Surrogate-model predictions

c-Si, interstitial Co and the Bi-on-Si substitution on neighbouring sites by surrogate HSE06 => energy gain upon Bi_Si(+1) + Co_i(0) → Bi_Si–Co_i(+1) -0.03 eV
wurtzite ZnO, F on O's site next to interstitial C by estimated HSE06 => energy gain upon F_O(+1) + C_i(0) → F_O–C_i(+1) 0.3 eV